{"compound": "In2Te2S", "space_group": "I41md, tetragonal", "method": "ML-r²SCAN+rVV10", "hole mass [m_e]": 0.71}
{"compound": "Be10Cd3S13", "space_group": "P63, hexagonal", "method": "ML-r²SCAN, averaged at 300 K, over all directions", "mean hole mass [mₑ]": 1.16}